Formula  Symmetry  System  Theory  Result
Sn2AlY2  P-1  -  ML-r²SCAN  bulk modulus B_0 69 GPa
Mg3LaN3  R-3m  (10-14) surface plane, from the bulk band edges  ML-r²SCAN  VBM depth below vacuum 3.10 eV